Machine-learning estimates, not calculations

ML-r2SCAN+rVV10 gives R-3m PdCoO2(01-12) on R-3c NaNO3(11-20) (remark: this method failed a lab check: work of separation) an ideal work of separation (W_sep) of 0.8 J m-2.
ML-r2SCAN+rVV10 gives orthorhombic BaPd(010)/wolframite-type InNbO4(010) (remark: this method failed a lab check: work of separation) an ideal work of separation (W_sep) of 1.4 J m-2.
ML-r2SCAN+rVV10 predicts that hexagonal CrSb(10-10)/tetragonal Ga2Te5(101) (remark: this method failed a lab check: work of separation) has an ideal work of separation (W_sep) of 0.9 J m-2.
ML-r2SCAN+rVV10 gives orthorhombic WP2(010)/rhombohedral CaMgC2O6(10-14) (remark: this method failed a lab check: work of separation) an ideal work of separation (W_sep) of 0.3 J m-2.
ML-r2SCAN+rVV10 predicts that tetragonal NbRu(110)/delafossite PtCoO2(0001) has an ideal work of separation (W_sep) of 6.7 J m-2.
ML-r2SCAN+rVV10 gives Fm-3m K2PdCl6(111) on P63/mmc MoS2(0001) an ideal work of separation (W_sep) of 0.2 J m-2.
ML-r2SCAN+rVV10 gives bcc Cs(110)/cubic Si(110) (remark: this method failed a lab check: work of separation) an ideal work of separation (W_sep) of 1 J m-2.
ML-r2SCAN+rVV10 predicts that orthorhombic Ir2Si(100)/rhombohedral LiPb(11-20) has an ideal work of separation (W_sep) of 2.8 J m-2.